Task: estimate the ML-r²SCAN result for (La,Cs)Ox-inserted amorphous SiO2/HfO2 (inserted cations: 75% La, 25% Cs) (remark: a learned potential made the glass; this method failed a lab check; the HfO2 is largely crystalline).
Answer: gate threshold voltage shift -0.960 V

Q: What does ML-r²SCAN give for amorphous SiO2/HfO2 with an oxide layer of 75% Dy and 25% Na (remark: a learned potential made the glass; this method failed a lab check; the HfO2 is largely crystalline)?
A: The gate threshold voltage shift is -0.805 V.

Q: What does ML-r²SCAN give for amorphous SiO2/HfO2 with an oxide layer of 50% Ge and 50% Li (remark: a learned potential made the glass; this method failed a lab check; the HfO2 is largely crystalline)?
A: The gate threshold voltage shift is -0.546 V.

Task: estimate the ML-r²SCAN result for (B,Na)Ox-inserted amorphous SiO2/HfO2 (inserted cations: 75% B, 25% Na) (remark: a learned potential made the glass; this method failed a lab check; the HfO2 is largely crystalline).
Answer: gate threshold voltage shift -0.791 V